Surrogate-model predictions

compound, space group, case, theory, result
α-Al2O3, -, H–Fe complex (H_i–Fe_Al), ML-predicted HSE, "binding energy of the complex (neutral defects, energy cost of separating the pair) 3.04 eV"
zinc-blende SiGe, -, "S–Ru complex (S_Ge–Ru_Si), ordered alloy", surrogate HSE, "binding energy of the complex ((Ru_Si–S_Ge) (q = -1) formed from Ru_Si (q = -1) + S_Ge (q = 0), energy cost of separating the pair) 1.18 eV"
4H-SiC, P63mc, Sc on Si's site next to interstitial O, ML-estimated HSE, "binding energy of the complex ((Sc_Si–O_i) (q = -3) formed from Sc_Si (q = -1) + O_i (q = -2), energy cost of separating the pair) -0.15 eV"
Si, -, complex of interstitial vanadium and a Se substitutional, estimated HSE, "binding energy of the complex ((Se_Si–vanadium_i) (q = +1) formed from Se_Si (q = 0) + vanadium_i (q = +1), energy cost of separating the pair) 1.23 eV"
CuAu-I ordered GaInAs2, P-4m2, "Li–vacancy complex (Li_i–V_Ga), ordered alloy", ML-estimated HSE, "binding energy of the complex ((V_Ga–Li_i) (q = -2) formed from V_Ga (q = -3) + Li_i (q = +1), energy cost of separating the pair) 1.5 eV"
rutile GeO2, -, vacancy–Zr complex (V_O–Zr_Ge), ML-HSE, "binding energy of the complex (neutral defects, energy cost of separating the pair) 0.04 eV"
m-ZrO2, -, Nb–B complex (Nb_Zr–B_Zr), ML-predicted HSE, "binding energy of the complex ((B_Zr–Nb_Zr) (q = 0) formed from B_Zr (q = -1) + Nb_Zr (q = +1), energy cost of separating the pair) 0.49 eV"
MgO, -, Co–Zr complex (Co_i–Zr_Mg), ML-predicted HSE, "binding energy of the complex ((Zr_Mg–Co_i) (q = +5) formed from Zr_Mg (q = +2) + Co_i (q = +3), energy cost of separating the pair) -2.34 eV"
Ge, -, F–B complex (F_Ge–B_Ge), surrogate HSE, "binding energy of the complex (Fermi level at the conduction band minimum, energy cost of separating the pair) 0.03 eV"
β-Ga2O3, C2/m, interstitial Cu next to interstitial Li, surrogate HSE, "binding energy of the complex (neutral defects, energy cost of separating the pair) 0.93 eV"
Si2N2O, Cmc21, Cl on O's site next to interstitial Be, ML-predicted HSE, "binding energy of the complex ((Cl_O–Be_i) (q = -1) formed from Cl_O (q = -1) + Be_i (q = 0), energy cost of separating the pair) 0.55 eV"
HfO2, Pca21, As on O's site next to La on Hf's site, estimated HSE, "binding energy of the complex (Fermi level at the conduction band minimum, energy cost of separating the pair) -0.08 eV"
2H-WSe2, P6_3/mmc, vacancy–Mg complex (V_Se–Mg_W), ML-estimated HSE, "binding energy of the complex (neutral defects, energy cost of separating the pair) 1.43 eV"
wurtzite ZnO, P63mc, Hf on Zn's site next to N on O's site, ML-HSE, "binding energy of the complex ((Hf_Zn–N_O) (q = +2) formed from Hf_Zn (q = +2) + N_O (q = 0), energy cost of separating the pair) 0.15 eV"
CdTe, -, K–Be complex (K_Cd–Be_Cd), estimated HSE, "binding energy of the complex ((Be_Cd–K_Cd) (q = 0) formed from Be_Cd (q = 0) + K_Cd (q = -1) + h⁺, energy cost of separating the pair) 0.31 eV"
cubic Y2O3, Ia-3, Li on Y's site next to a vacancy of O, surrogate HSE, "binding energy of the complex (Fermi level in the middle of the gap, energy cost of separating the pair) 2.14 eV"
GaAs, -, P–Fe complex (P_Ga–Fe_Ga), ML-estimated HSE, "binding energy of the complex ((Fe_Ga–P_Ga) (q = 0) formed from Fe_Ga (q = -1) + P_Ga (q = +1), energy cost of separating the pair) 0.42 eV"
rutile (TiO2), -, Zn–Mn complex (Zn_Ti–Mn_Ti), ML-predicted HSE, "binding energy of the complex ((Mn_Ti–Zn_Ti) (q = 0) formed from Mn_Ti (q = +1) + Zn_Ti (q = -1), energy cost of separating the pair) 0.36 eV"
α-quartz SiO2, -, F–vacancy complex (F_i–V_Si), ML-predicted HSE, "binding energy of the complex (Fermi level at the valence band maximum, energy cost of separating the pair) 2.89 eV"
zinc-blende ZnS, F-43m, Li–Li complex (Li_i–Li_Zn), ML-estimated HSE, "binding energy of the complex (Fermi level at the conduction band minimum, energy cost of separating the pair) 0.47 eV"
hafnon (HfSiO4), -, Re–C complex (Re_Hf–C_Hf), ML-estimated HSE, "binding energy of the complex ((C_Hf–Re_Hf) (q = -6) formed from C_Hf (q = -4) + Re_Hf (q = -2), energy cost of separating the pair) -0.55 eV"
2H-MoS2, P6_3/mmc, Cl–Re complex (Cl_i–Re_Mo), surrogate HSE, "binding energy of the complex ((Re_Mo–Cl_i) (q = 0) formed from Re_Mo (q = 0) + Cl_i (q = 0), energy cost of separating the pair) 0.66 eV"
AlN, -, Fe–Li complex (Fe_i–Li_Al), estimated HSE, "binding energy of the complex ((Li_Al–Fe_i) (q = 0) formed from Li_Al (q = -1) + Fe_i (q = +1), energy cost of separating the pair) 2.81 eV"
tetragonal TiSrO3, I4/mcm, Ge–Ga complex (Ge_Ti–Ga_Sr), surrogate HSE, "binding energy of the complex (neutral defects, energy cost of separating the pair) -0.08 eV"